Properties predicted by machine learning for possibly hypothetical materials (not calculations).

Sc6Si3Ag6O [No. 1] by ML-r²SCAN → reflectivity (450 nm) 45.9 %
Zn16NiSc2 [No. 160] by ML-r²SCAN → λ × ρ0 18.0 ×10⁻¹⁶ Ω m²
In2Pr2BaS7 [No. 136] by ML-r²SCAN shifted to the HSE06 gap (remark: 4f levels left out) → predicted absorption onset relative to the band gap 0.380 eV
Ni2B/Si(001) stack, with interfacial Mo by ML-r²SCAN with HSE06 band edges (remark: this method failed a lab check) → hole injection barrier 0.53 eV
CsLi2Sb [P-3m1] by ML-r²SCAN+rVV10 and r²SCAN → total IR intensity 778 km/mol
RbAg3ZrSe4 [P-43m] by ML-r²SCAN shifted to the HSE06 gap + spin-orbit coupling → predicted absorption onset relative to the band gap 0.619 eV
Mn3Li4O8 [No. 12] by ML-r²SCAN+U and HSE06 → total IR intensity 11540 km/mol
W15UO48 [No. 148] by ML-r²SCANh → net spin moment 0.000 μ_B/atom